Compound, Method, Remark, Result
amorphous AlPrO3 on 4H-SiC, ML-r2SCAN with hybrid band edges, a learned potential made the glass; this method failed a lab check; 4f levels left out, conduction band offset (AlPrO3 relative to 4H-SiC) 0.72 eV
a-NbTaO5 deposited on InP, ML-r2SCAN with hybrid band edges, a learned potential made the glass; this method failed a lab check, conduction band offset (NbTaO5 relative to InP) 1.42 eV
a-Ga0.5Si0.5S0.7N0.7 deposited on GaN, ML-r2SCAN with hybrid band edges, a learned potential made the glass; this method failed a lab check, conduction band offset (Ga0.5Si0.5S0.7N0.7 relative to GaN) 1.56 eV
a-Zr0.6Ga0.4O1.8 deposited on 4H-SiC, ML-r2SCAN with hybrid band edges, a learned potential made the glass; this method failed a lab check, conduction band offset (Zr0.6Ga0.4O1.8 relative to 4H-SiC) 0.36 eV
a-Mo0.9Ta0.1O2.05 deposited on GaN, ML-r2SCAN with hybrid band edges, a learned potential made the glass; this method failed a lab check, conduction band offset (Mo0.9Ta0.1O2.05 relative to GaN) 0.67 eV
a-Ga0.5Ta0.5O1.45N0.36 deposited on SiGe, "ML-r2SCAN with hybrid band edges, after melting in r2SCAN", this method failed a lab check, conduction band offset (Ga0.5Ta0.5O1.45N0.36 relative to SiGe) 0.86 eV
amorphous ErPrO3 on monolayer MoS2, ML-r2SCAN with hybrid band edges, a learned potential made the glass; this method failed a lab check; 4f levels left out, conduction band offset (ErPrO3 relative to MoS2) 3.49 eV
a-Al0.6Ti0.4O1.7 deposited on 4H-SiC, ML-r2SCAN with hybrid band edges, a learned potential made the glass; this method failed a lab check, conduction band offset (Al0.6Ti0.4O1.7 relative to 4H-SiC) 0.12 eV
amorphous Lu0.9Ti0.1O1.55 on Si, ML-r2SCAN with hybrid band edges, a learned potential made the glass; this method failed a lab check, conduction band offset (Lu0.9Ti0.1O1.55 relative to Si) 1.66 eV
a-Si0.8Ti0.2O1.45N0.36 deposited on GaN, ML-r2SCAN with hybrid band edges, a learned potential made the glass; this method failed a lab check, conduction band offset (Si0.8Ti0.2O1.45N0.36 relative to GaN) 2.12 eV
a-Y0.6Dy0.4O1.29N0.14 deposited on single-layer MoTe2, ML-r2SCAN with hybrid band edges, a learned potential made the glass; this method failed a lab check; 4f levels left out, conduction band offset (Y0.6Dy0.4O1.29N0.14 relative to MoTe2) 2.67 eV
a-AlErO3 deposited on SiGe, ML-r2SCAN with hybrid band edges, a learned potential made the glass; this method failed a lab check; 4f levels left out, conduction band offset (AlErO3 relative to SiGe) 2.24 eV
a-Si0.8Al0.2N1.27 deposited on InAs, ML-r2SCAN with hybrid band edges, a learned potential made the glass; this method failed a lab check, conduction band offset (Si0.8Al0.2N1.27 relative to InAs) 3.13 eV
a-Si0.7Mg0.3O1.7 deposited on Si, ML-r2SCAN with hybrid band edges, a learned potential made the glass; this method failed a lab check, conduction band offset (Si0.7Mg0.3O1.7 relative to Si) 2.50 eV
a-Nd0.6Sc0.4O1.5 deposited on GaAs, ML-r2SCAN with hybrid band edges, a learned potential made the glass; this method failed a lab check; 4f levels left out, conduction band offset (Nd0.6Sc0.4O1.5 relative to GaAs) 1.92 eV
amorphous Al2Ca2O5 on InAs, ML-r2SCAN with hybrid band edges, a learned potential made the glass; this method failed a lab check, conduction band offset (Al2Ca2O5 relative to InAs) 3.42 eV
amorphous Nb0.9Hf0.1O2.45 on 4H-SiC, ML-r2SCAN with hybrid band edges, a learned potential made the glass; this method failed a lab check, conduction band offset (Nb0.9Hf0.1O2.45 relative to 4H-SiC) -0.17 eV
a-TiO1.22N0.52 deposited on Si, ML-r2SCAN with hybrid band edges, a learned potential made the glass; this method failed a lab check, conduction band offset (Ti1O1.22N0.52 relative to Si) -0.16 eV
a-P2Zr2O9 deposited on 4H-SiC, ML-r2SCAN with hybrid band edges, a learned potential made the glass; this method failed a lab check, conduction band offset (P2Zr2O9 relative to 4H-SiC) 2.02 eV
amorphous Zn0.8Al0.2O1.1 on GaAs, ML-r2SCAN with hybrid band edges, a learned potential made the glass; this method failed a lab check, conduction band offset (Zn0.8Al0.2O1.1 relative to GaAs) -0.06 eV
amorphous ZrO2 on monolayer WS2, ML-r2SCAN with hybrid band edges, a learned potential made the glass; this method failed a lab check, conduction band offset (ZrO2 relative to WS2) 1.41 eV
a-La0.6Hf0.4O1.7 deposited on SiGe, ML-r2SCAN with hybrid band edges, a learned potential made the glass; this method failed a lab check, conduction band offset (La0.6Hf0.4O1.7 relative to SiGe) 2.27 eV
a-Hf0.9Mg0.1O1.9 deposited on Ga2AsP, ML-r2SCAN with hybrid band edges, a learned potential made the glass; this method failed a lab check, conduction band offset (Hf0.9Mg0.1O1.9 relative to Ga2AsP) 1.73 eV
a-Nb0.8Si0.2O1.46N0.63 deposited on Si, ML-r2SCAN with hybrid band edges, a learned potential made the glass; this method failed a lab check, conduction band offset (Nb0.8Si0.2O1.46N0.63 relative to Si) 0.00 eV